ML estimates for materials that may not exist (not first-principles results)

Within ML-DFT-r2SCAN, LaY3Sc3Fe2Si8 (Pmm2) is found to have a crystal binding energy relative to isolated atoms of 5.1 eV/atom.
NaLa5Se8 (I-4) was studied in ML-r2SCAN+rVV10, where its crystal binding energy relative to isolated atoms equals 5.4 eV/atom.
Within ML-DFT-r2SCAN, AuCaIn₂ (P6₃/mmc, No. 194) is found to have a crystal binding energy relative to isolated atoms of 3.2 eV/atom.
Ag₂Al₂BaCu₂Sn₄ (I4mm, No. 107) was studied in ML-DFT-r2SCAN, where its crystal binding energy relative to isolated atoms equals 3.4 eV/atom.
Within ML-DFT-r2SCAN, Gd₉O₁₄Rb (R3m, No. 160) is found to have a crystal binding energy relative to isolated atoms of 6.7 eV/atom.
Within ML-DFT-r2SCAN, Sn₂₃Y₆Zn (Fm3̄m, No. 225) is found to have a crystal binding energy relative to isolated atoms of 3.7 eV/atom.
Ag₁₆Mn₇SiTe₂₄ (Pmmn, No. 59) was studied in ML-r2SCAN+rVV10, where its crystal binding energy relative to isolated atoms equals 3.1 eV/atom.
Within ML-DFT-r2SCAN, Au₂Ca₃Ga₉ (Immm, No. 71) is found to have a crystal binding energy relative to isolated atoms of 3.3 eV/atom.
Within ML-DFT-r2SCAN, As₉K₂RbSi₉ (P1, No. 1) is found to have a crystal binding energy relative to isolated atoms of 3.6 eV/atom.
MnN₆Ti₅ (C2/m, No. 12) was studied in ML-DFT-r2SCAN, where its crystal binding energy relative to isolated atoms equals 6.3 eV/atom.
Within ML-r2SCAN+rVV10, F₃H₄NOTi (Pma2, No. 28) is found to have a crystal binding energy relative to isolated atoms of 4.5 eV/atom.
Ra2YTaMnO8 (Fm-3m) was studied in ML-DFT-r2SCAN, where its crystal binding energy relative to isolated atoms equals 6.2 eV/atom.